{"compound": "AlMn3Y2(10-11) slab", "space_group": "R-3m", "method": "ML-r2SCAN meta-GGA", "WF [eV]": 2.91}
{"compound": "double-layer NbFeTe2", "method": "ML-r2SCAN+rVV10", "remark": "this method failed a lab check", "work of adhesion (Wad) [J m⁻²]": 0.356}
{"compound": "Ru4SZn", "space_group": "I422", "method": "ML-PBEsol + spin-orbit coupling", "bulk resistivity at room temperature [μΩ cm]": 50}
{"compound": "PbAgSeF", "space_group": "P4/nmm", "method": "ML-r2SCAN+U and HSE06", "static dielectric constant": 66}
{"compound": "LaSb9As", "space_group": "P4/nmm", "method": "ML-r2SCAN+rVV10", "B0 [GPa]": 55}
{"compound": "Pr3NbO7", "space_group": "P-1", "method": "ML-r2SCAN and PBEsol", "static dielectric constant": 38.4}
{"compound": "HfSiS(001) on BaTe(100)", "method": "ML-r2SCAN+rVV10 with HSE06 band edges", "remark": "this method failed a lab check", "electron barrier height [eV]": 1.78}
{"compound": "AlZr4N5", "space_group": "I4/m", "method": "ML-GGA-PBEsol", "bulk resistivity at room temperature [μΩ cm]": 21.3}
{"compound": "ordered Ga0.25In0.75Sb0.5P0.5", "space_group": "C2", "system": "H_i", "method": "an ML model of the study of a defect (r2SCAN+rVV10, against HSE06's band edges)", "remark": "further charges may be stable", "ΔEf of the defect at midgap under optimal growth conditions for its formation [eV]": 1.55}
{"compound": "potassium calcium chloride", "space_group": "Pnma", "method": "ML-HSE06 hybrid DFT", "optical dielectric constant": 2.50}
{"compound": "monoclinic MoO2(10-1) on a BaTe3(001) substrate, lattice match 2", "method": "ML-r2SCAN+rVV10", "remark": "this method failed a lab check", "ideal work of separation (W_sep) [J m⁻²]": 0.52}
{"compound": "TiRaO3(110) slab", "space_group": "Pm-3m", "system": "from the bulk band edges", "method": "ML-r2SCAN meta-GGA", "ionization potential (IP) [eV]": 6.01}
{"compound": "CuZrLiH6S2F12", "space_group": "P1", "method": "ML-r2SCAN+rVV10", "remark": "without LO-TO splitting", "highest optical phonon frequency at Γ [cm-1]": 3321}
{"compound": "InP–a-AlNO4 interface", "method": "ML-r2SCAN with hybrid band edges", "remark": "a learned potential made the glass; this method failed a lab check", "electron injection barrier [eV]": 3.14}
{"compound": "glassy Hf0.39P0.3W0.2Al0.11Ox", "method": "ML-r2SCAN+rVV10", "remark": "a learned potential made the glass", "mass density [g/cm3]": 5.45}
{"compound": "glassy Si-Sc-O-N (cation ratio Si:Sc = 83:17, N/(N+O) = 0.33)", "method": "ML-r2SCAN with HSE06's shift", "remark": "a learned potential made the glass; this method failed a lab check", "predicted Tauc bandgap Eg [eV]": 4.81}
{"compound": "amorphous As32Si21Se20S27", "method": "ML-r2SCAN+D3", "remark": "a learned potential made the glass", "per-atom formation energy [eV atom⁻¹]": -0.27}
{"compound": "ScSe on diamond(001)", "method": "ML-r2SCAN meta-GGA", "interfacial energy σ [J m⁻²]": 3.42}
{"compound": "GaCdSbSe", "space_group": "Pca21", "method": "ML-r2SCAN+rVV10 and PBEsol+U", "static dielectric constant": 13.8}
{"compound": "TlRbSO4", "space_group": "Cmcm", "method": "ML-r2SCAN, quasi-harmonic to first order", "r²SCAN orientation-averaged coefficient of linear thermal expansion at room temperature [10⁻⁶/K]": 26.5}
{"compound": "glassy Ga–Te–S (74 at.% Ga, 12 at.% Te and 14 at.% S)", "method": "ML-r2SCAN+D3", "remark": "a learned potential made the glass", "predicted E_gap (excl. tail states) [eV]": 1.52}
{"compound": "glassy Te0.68La0.32Ox", "method": "ML-r2SCAN+rVV10", "remark": "a learned potential made the glass", "modulus of elasticity in tension [GPa]": 44.7}
{"compound": "I2Cl", "space_group": "C2", "system": "(20-1) surface", "method": "ML-r2SCAN+rVV10", "E_surf [J m⁻²]": 0.16}
{"compound": "NaSbO3/PbHfO3 heterojunction, strained to NaTa0.5Sb0.5O3 (001)", "method": "an ML model of a dielectric-dependent hybrid + spin-orbit coupling", "remark": "this method failed a lab check", "conduction band discontinuity ΔEc (positive if higher in PbHfO3) [eV]": 1.16}